At the ML-r2SCAN+rVV10 with HSE06 band edges level, 1L-SnS in contact with Pd(111) (remark: this method failed a lab check) shows an electron barrier of 0.94 eV. According to ML-r2SCAN+rVV10 with HSE06 band edges, 1L-phosphorene in contact with Hf(0001) (remark: this method failed a lab check) has an electron barrier of 0.79 eV.